These calculated values have been blurred a little, so none is exact

According to approximate r2SCAN, Sr migration by the vacancy mechanism in HfO2 [P21/c] (monoclinic, on Hf's site, paired with a vacancy of Hf, charge -6) (remark: The guest and the vacancy have formal charges of one sign, so they may repel, and be kept together only by the definition) has a long-range migration barrier (within the (1 0 0) plane) of 3.41 eV.